Machine-learning estimates, not calculations

estimated r2SCAN+rVV10 run on P43212 Y2Ge2O7(001) on Fm-3m LuN(100) finished: W_sep = 1.39 J m⁻²